crystalline Ti$_{3}$Mo/amorphous ZrO$_{2}$; ML-DFT (r2SCAN) (remark: a learned potential made the glass); work per unit area to separate the interface without relaxation 4.48 J m-2
Si covered by amorphous Si$_{0.9}$Al$_{0.1}$O$_{1.95}$; ML-r2SCAN with hybrid band edges (remark: a learned potential made the glass; this method failed a lab check); CBO (Si$_{0.9}$Al$_{0.1}$O$_{1.95}$ relative to Si) 3.01 eV
orthorhombic LiMgH$_{3}$ [Pmma, No. 51]; ML-DFT (r2SCAN); formation energy per atom -0.31 eV atom⁻¹
Ge/ZnSe$_{1-x}$Te$_{x}$ (x = 0.1875) heterojunction on a (001) Si$_{0.5}$Ge$_{0.5}$ substrate; ML-HSE06 + SOC (remark: this method failed a lab check); conduction band offset E$_{c}$(ZnSe$_{0.8125}$Te$_{0.1875}$) − E$_{c}$(Ge) 0.03 eV
Y4Pt5Cu [C2/m]; ML-DFT (r2SCAN); plasma energy 3.47 eV
Li6CuO4 [P42/nmc]; ML-DFT (r2SCAN); static dielectric constant κ 9.1
MoO$_{3}$ (100) (molybdite structure) with a Ni (001) overlayer; ML-r2SCAN+rVV10 with HSE06 band edges; barrier height Φ$_{Bn}$ 0.39 eV
ScRh$_{3}$ (100) deposited on Mg$_{2}$NF (001); ML-r2SCAN+rVV10 (remark: this method failed a lab check); work of separation 1.76 J m-2
amorphous B72N28 at 1.827 g/cm³; ML-r2SCAN+rVV10 (remark: a learned potential made the glass); Young's modulus 161 GPa
orthorhombic Ca$_{7}$SnN$_{6}$ [Ibam, No. 72], temperature: 300 K; ML-DFT (r2SCAN); κ$_{lat}$ without phonon-isotope scattering 2.76 W/m-K
bilayer VAgP$_{2}$Se$_{6}$; ML-r2SCAN+rVV10 (remark: this method failed a lab check); work of separation 0.263 J m-2
YOF (0001) (rhombohedral oxyfluoride structure) with a Ba (110) overlayer; ML-r2SCAN+rVV10 with HSE06 band edges; barrier height Φ$_{Bn}$ 0.95 eV
crystalline Re$_{3}$Ti/amorphous HfO$_{2}$, with 2 O/nm² at the interface; ML-DFT (r2SCAN) (remark: a learned potential made the glass; this method failed a lab check); WF_eff 4.16 eV
Lu4Ir7Ge6 [Im-3m]; ML-DFT (r2SCAN); resistivity ρ at 300 K 39.7 μΩ·cm
(1 0 0)-oriented tetragonal Ta$_{9}$VO$_{25}$ surface [I$\bar{4}$, No. 82], from the bulk band edges; ML-hybrid DFT (HSE06); E$_{vac}$ − E$_{VBM}$ 8.42 eV
CaLuBiSe4 [P2/m]; ML-hybrid DFT (HSE06); high-frequency dielectric constant ε$_{∞}$ 7.46
cubic AgCr$_{2}$S$_{4}$ [Fd$\bar{3}$m, No. 227]; ML-r2SCAN+rVV10 (remark: without LO-TO splitting); top zone-centre optical mode 378 1/cm
Zn$_{0.8125}$Mg$_{0.1875}$Se$_{0.5625}$Te$_{0.4375}$/In$_{0.5}$Al$_{0.5}$As$_{0.625}$P$_{0.375}$ heterojunction on a (110) InP substrate; ML-HSE06 + SOC (remark: this method failed a lab check); conduction band offset E$_{c}$(In$_{0.5}$Al$_{0.5}$As$_{0.625}$P$_{0.375}$) − E$_{c}$(Zn$_{0.8125}$Mg$_{0.1875}$Se$_{0.5625}$Te$_{0.4375}$) -0.20 eV
LaPO$_{4}$ (010) (monazite structure) with a Sb (0001) overlayer; ML-r2SCAN+rVV10 with HSE06 band edges; barrier height Φ$_{Bn}$ 3.91 eV
amorphous Zr43La34Si15Nb8 oxide; ML-DFT (r2SCAN) (remark: a learned potential made the glass); static k value 20.8
Ba$_{3}$SiO$_{5}$ (001)/hexagonal MoTe$_{2}$ (0001); ML-r2SCAN+rVV10 with HSE06 band edges; valence band offset E$_{v}$(Ba$_{3}$SiO$_{5}$) − E$_{v}$(MoTe$_{2}$) 0.27 eV
GaAs0.375P0.625/Al0.5625Ga0.4375As0.625P0.375 on GaAs(110); ML-HSE06 + SOC (remark: this method failed a lab check); valence band offset E$_{v}$(GaAs$_{0.375}$P$_{0.625}$) − E$_{v}$(Al$_{0.5625}$Ga$_{0.4375}$As$_{0.625}$P$_{0.375}$) 0.25 eV
Si$_{0.75}$La$_{0.15}$Al$_{0.1}$O$_{x}$N$_{y}$ glass (N/(N+O) = 0.19); ML-DFT (r2SCAN) (remark: a learned potential made the glass); formation energy per atom -2.65 eV atom⁻¹
orthorhombic La$_{3}$NSe$_{3}$ [Pnma, No. 62]; ML-r2SCAN+rVV10; formation energy per atom -2.21 eV atom⁻¹